Estimates, from a fitted model

Columns: ML-estimated C_11 [gigapascals]; ML-estimated atomic volume [Å³]
TlZnF<sub>3</sub> 127 14.2
Al0.4Pt3.6 360 14.8
Mg<sub>0.96</sub>Pb<sub>0.04</sub> [P6<sub>3</sub>/mmc, no. 194] 61 23
Ag0.95Au0.05 131 17.1
Mn<sub>2</sub>Al<sub>6</sub>Fe<sub>3</sub>O<sub>16</sub> 319 9.9
TaTiV 177 16.7
SbHO3 [R3c] 236 10.1
K<sub>0.396</sub>Na<sub>0.594</sub>TiO<sub>2</sub> 232 11.9
Si<sub>0.25</sub>Ge<sub>0.75</sub>O<sub>2</sub> 85 12.7
Nb<sub>1.53</sub>Cr<sub>1.47</sub> 338 15.0
YbCo<sub>4</sub>Al<sub>12</sub> 225 15.0
Ca0.94Eu0.06 [Fm-3m] 26.8 44
AlSi<sub>6</sub>N<sub>9</sub> 378 10.8
Mn0.54Co0.46 208 12.0
Ti<sub>0.44</sub>V<sub>0.56</sub> 161 15.5
AlPSe<sub>4</sub> 39.7 27